Estimated by a model fitted to DFT

1. 4H-SiC in P63mc, Sn_C-O_i pair: estimated HSE06 binding energy (positive if they attract) (between neutral defects) 0.35 eV
2. monoclinic HfO2, complex of a single Y atom replacing Hf and the S_O substitutional defect at nearest-neighbour separation: surrogate HSE06 fixed-charge binding energy for S_O(+6) + Y_Hf(-1) → S_O–Y_Hf(+5) 1.65 eV
3. α-Al2O3, nearest-neighbor pair of an O atom at an interstitial site and substitutional Zn on the Al sublattice: ML-HSE06 binding energy of the 0 complex 0.95 eV
4. diamond cubic Si, one Sn atom in place of a host Si atom next to an extra Mn atom between lattice sites: ML-predicted HSE06 binding energy (attraction positive) for Sn_Si(0) + Mn_i(+1) → Sn_Si–Mn_i(+1) 0.17 eV
5. zinc-blende BAs, nearest-neighbor pair of a Li interstitial and a K atom at an interstitial site: estimated HSE06 complex binding energy with E_F at the conduction band's bottom 0.15 eV
6. zinc-blende CdTe in F-43m, F_Te substitutional defect immediately neighbouring a single H interstitial: ML-estimated HSE06 binding energy for all-neutral constituents 1.78 eV
7. hafnon, HfSiO4, nearest-neighbour configuration of Nb on the Hf sublattice and the Fe_Si substitutional defect: surrogate HSE06 fixed-charge binding energy (q = +3) -0.7 eV
8. 2H-MoS2, complex of Fe substituting for Mo and substitutional Nb on the Mo sublattice: estimated HSE06 stabilization energy of the pair in Fe_Mo(0) + Nb_Mo(-1) → Fe_Mo–Nb_Mo(-1) -0.13 eV